Within ML-r2SCAN+rVV10, non-crystalline 24.8In2O3·21.2Ga2O3·40.9SnO2·13.1ZnO (remark: a learned potential made the glass) is found to have a Young's modulus of 116 GPa.
Within ML-r2SCAN+rVV10, Pnma Sb2Se3(100) on Fm-3m BaSe(100) (remark: this method failed a lab check) is found to have a work of separation of 0.32 J/m².
an amorphous SiO2/HfO2 stack with an oxide layer whose cations are 75% tungsten and 25% thorium was studied in ML-r2SCAN (remark: a learned potential made the glass; this method failed a lab check; the HfO2 is largely crystalline), where its threshold shift equals -0.235 V.
Within ML-r2SCAN+rVV10, a neutral vacant potassium site (VK) in BePbK2S4 [I-4] (K-rich chemical potentials) is found to have a formation energy of 3.82 eV.
Within ML-r2SCAN, averaged at 300 K, over all directions, Ca2MgF6 [P42/mnm] is found to have a mean hole mass of 5.3 mₑ.
GaFe2SiAg4 [Cmm2] was studied in ML-r2SCAN, where its formation energy equals 0.09 eV per atom.
Within ML-r2SCAN+rVV10, non-crystalline Sn38Te22Se40 (at.%) (remark: a learned potential made the glass) is found to have a Young's modulus of 23.5 GPa.
Within ML-r2SCAN, Mg4LaSr3O12 [Cmcm] is found to have an estimated band gap of 0.00 eV.
MnKP3Se9 [P-6c2] was studied in ML-r2SCAN+U, where its formation energy equals -0.41 eV per atom.
Ni6Ga2CrAl4Ge4 [P6/mmm] was studied in ML-r2SCAN, where its shear modulus equals 75 GPa.
the β-(In0.125Ga0.875)2O3/β-AlIn0.25Ga0.75O3 heterojunction on β-Al0.5Ga1.5O3(−201) was studied in an ML model of a dielectric-dependent hybrid + spin-orbit coupling (remark: this method failed a lab check), where its hole barrier from the first layer into the second equals 0.21 eV.
Within an ML model of a dielectric-dependent hybrid + spin-orbit coupling, the β-Al0.75In0.5Ga0.75O3/β-Al1.25In0.25Ga0.5O3 heterojunction on β-Ga2O3(010) (remark: this method failed a lab check) is found to have a hole barrier from the first layer into the second of 0.18 eV.
Within ML-r2SCAN, Pd3RhSr2Ge4 [P-4m2] is found to have an estimated band gap of 0.00 eV.
cubic La2Hf2O7(110)/hexagonal AlN(11-20) was studied in ML-r2SCAN+rVV10 (remark: this method failed a lab check), where its work of separation equals 1.18 J/m².
ErZn12 on O-terminated diamond(001) was studied in ML-r2SCAN with HSE06 band edges (remark: this method failed a lab check; 4f levels left out), where its electron barrier equals 3.71 eV.
A dilute Ru solute in Ir [Fd-3m] was studied in ML-r2SCAN, where its heat of solution from its element equals -0.11 eV.
Within ML-HSE06 + spin-orbit coupling, the InGaAs (In fraction 0.3125)/In0.3125Al0.125Ga0.5625P heterojunction on InP(001) (remark: this method failed a lab check) is found to have a hole barrier from the first layer into the second of 0.29 eV.
Within ML-r2SCAN, the (211) surface of NaCl3 [Pmma] is found to have an ionization potential of 6.98 eV.
Fluorine-site sulfur (SF) in GaMgF5 [C2221] was studied in ML-HSE06 (remark: further charges may be stable), where its transition level above valence band (0/-1) equals 5.31 eV.
In0.5Al0.1875Ga0.3125As/In0.3125Al0.6875As0.5P0.5 on GaAs(110) was studied in ML-HSE06 + spin-orbit coupling (remark: this method failed a lab check), where its electron barrier from the first layer into the second equals 0.25 eV.
SnN2S2 [C2/m] was studied in ML-r2SCAN+rVV10 (remark: without LO-TO splitting), where its highest zone-center phonon frequency equals 2368 cm⁻¹.
Ga(010) on MgWO4(010) (wolframite structure) was studied in ML-r2SCAN+rVV10 (remark: this method failed a lab check), where its work of separation equals 0.47 J/m².
An isolated In impurity in α-tantalum was studied in ML-r2SCAN, where its heat of solution from its element equals 0.12 eV.
Within ML-r2SCAN, Zn15MnGe16As24P8 [P1] is found to have an estimated band gap of 0.88 eV.